| formula | symmetry | case | theory | remark | result |
|---|---|---|---|---|---|
| rhombohedral Ge$_{4}$As$_{2}$Te$_{7}$(0001)/orthorhombic Ba$_{3}$P$_{4}$(100) heterojunction | - | - | ML-r²SCAN+rVV10 with HSE06 band edges | - | band offset VBM(film) − VBM(substrate) 0.56 eV |
| amorphous Ta$_{23.4}$B$_{5}$Sr$_{2.8}$O$_{68.8}$ | - | - | ML-r²SCAN | a learned potential made the glass | static dielectric constant 16.1 |
| trigonal KCoBiH | P3m1 | - | ML-r²SCAN+rVV10 | - | electron effective mass 0.62 m0 |
| MgO(110) (rock salt structure)–Pd(111) interface | - | - | ML-r²SCAN+rVV10 | this method failed a lab check | work of separation (WoS) 1.96 J/m^2 |
| monoclinic CsTlK$_{2}$I$_{4}$ | P2/m | - | ML-r²SCAN+rVV10 | - | effective mass (holes) 2.72 m0 |
| Mn3Zn3In2 | R-3m | (11-20) surface | ML-RPBE | - | E$_{ads}$(O) from RPBE -0.58 eV |
| tetragonal ZnSnP$_{2}$(110)/NaCl-type NdTe(100) junction | - | - | ML-r²SCAN+rVV10 | this method failed a lab check | work of interfacial separation 1.21 J/m^2 |
| GaSb/GaP heterostructure grown on AlAs$_{0.5625}$Sb$_{0.4375}$(001) | - | - | ML-HSE06+SOC | this method failed a lab check | band offset CBM(second layer) − CBM(first layer) -0.52 eV |
| HfN(100)–ML WSi$_{2}$N$_{4}$ interface | - | - | ML-r²SCAN+rVV10 | - | unrelaxed work of adhesion 0.70 J/m^2 |
| Fm-3m BaSe(100) on Fm-3m Rb2TeCl6(100), fit 2 | - | - | ML-r²SCAN+rVV10 with HSE06 band edges | - | band offset VBM(film) − VBM(substrate) 1.49 eV |
| Ba₅AuN | C2/c | - | ML-r²SCAN | - | bulk modulus B 12.1 GPa |
| Cd(0001) on Si2N2O(010) (sinoite structure) | - | - | ML-r²SCAN+rVV10 with HSE06 band edges | - | Schottky barrier height for electrons 4.14 eV |
| monoclinic TmTaO$_{4}$ | P2/c | (11-1)-oriented surface, from the bulk band edges | ML-HSE06 | 4f levels left out | ionization potential (IP) 8.41 eV |
| orthorhombic Zr$_{5}$B$_{6}$ | Cmmm | (131)-oriented surface | ML-r²SCAN | - | E$_{ads}$(H) from r2SCAN -1.21 eV |
| PtSn4 on AlGaAs2(110) | - | - | ML-r²SCAN | - | γ$_{int}$ 0.72 J/m^2 |
| In$_{0.1875}$Al$_{0.25}$Ga$_{0.5625}$As/Zn$_{0.1875}$Cd$_{0.125}$Mg$_{0.6875}$Se heterostructure grown on InP(001) | - | - | ML-HSE06+SOC | this method failed a lab check | band offset VBM(first layer) − VBM(second layer) 1.47 eV |